Rough figures, taken from calculations and perturbed at random.

In the approximate r²SCAN+rVV10 with HSE06 band edges description of HfSSe on MoSe2, the band offset CBM(top layer) − CBM(bottom layer) is -1.1 eV.
Using approximate r²SCAN+rVV10 with HSE06 band edges, we find that the band offset CBM(top layer) − CBM(bottom layer) for the HfSeS/ZrS$_{2}$ vdW heterojunction is 0.16 eV.
We consider the MoS$_{2}$/MgPSe$_{3}$ vdW heterojunction, for which the approximate r²SCAN+rVV10 with HSE06 band edges band offset CBM(top layer) − CBM(bottom layer) is -0.39 eV.
The entry for the MgAl$_{2}$Se$_{4}$/HgI$_{2}$ vdW heterojunction records the approximate r²SCAN+rVV10 with HSE06 band edges band offset CBM(top layer) − CBM(bottom layer) as 0.8 eV.
At the approximate r²SCAN+rVV10 with HSE06 band edges level, the band offset CBM(top layer) − CBM(bottom layer) for GaSe on CdPSe3 is 0.71 eV.
Q: What is the approximate r²SCAN+rVV10 with HSE06 band edges band offset CBM(top layer) − CBM(bottom layer) for GaS on GeH? A: -0.47 eV.
With the approximate r²SCAN+rVV10 with HSE06 band edges functional, the band offset CBM(top layer) − CBM(bottom layer) for the In2Se3-oct/HfNI vdW heterojunction (remark: unreliable, as it has next to no gap) works out to -0.72 eV.
